Within ML-r2SCAN with HSE06's shift, As₄₄Sb₁₅Se₂₉Te₁₂ glass (remark: a learned potential made the glass; this method failed a lab check) is found to have an estimated Tauc gap of 0.96 eV.
Within ML-r2SCAN meta-GGA, the (001) surface of Hg11Cd4BeTe16 (I-42m) is found to have a surface energy of 0.16 J/m².